Estimated by a model fitted to DFT

| Compound | Space group | System | Theory | Remark | Result |
|---|---|---|---|---|---|
| bixbyite In2O3 | Ia-3 | C_i interstitial next to interstitial oxygen | ML-predicted HSE06 | - | binding energy of the neutral pair 2.47 eV |
| rutile GeO2 | P42/mnm | nearest-neighbour pair of one In atom in place of a host Ge atom and the Sr-on-Ge substitution | estimated HSE06 | - | fixed-charge binding energy (q = 0) 0.71 eV |
| hexagonal BN | - | nearest-neighbour configuration of substitutional Ge on the B site and Si at a site normally held by B | ML-HSE06 | - | binding energy (positive if they attract) (Ge_B(-1) + Si_B(-1) → Ge_B–Si_B(-2)) 0.18 eV |
| wurtzite GaN | - | complex of a Hf_Ga substitution and an extra, interstitial Cr atom | ML-predicted HSE06 | shallow levels aren't counted | CBM-referenced depth of ε(+2/+1) 1.1 eV |
| wurtzite AlN | - | Ba on Al's site next to Mn on Al's site | estimated HSE06 | shallow levels aren't counted | -1/-2 thermodynamic level below the CBM 2.33 eV |
| SiC | P63mc | interstitial Ru diffusion, 4H, charge +1 | ML-predicted r2SCAN | - | kinetic barrier to long-range diffusion 2.29 eV |
| rutile SnO2 | - | S at a site normally held by O directly beside Mn at an interstitial site | ML-estimated HSE06 | shallow levels aren't counted | +1/0 thermodynamic level (from VBM) 2.77 eV |
| monoclinic ZrO2 | - | complex of a La_Zr substitution and the Zr vacancy | estimated HSE06 | - | binding energy (positive if they attract) (La_Zr(-1) + v_Zr(0) → La_Zr–v_Zr(-1)) 0.88 eV |